Estimated by a model fitted to DFT

* Xe(111) with a fcc Co(100) overlayer: surrogate r2SCAN+rVV10 (remark: this method failed a lab check: work of separation) interface separation energy 0.2 J/m²